ML-r2SCAN+rVV10 predicts that TlGaS in No. 157 has an elastic stiffness constant C13 of 18 GPa.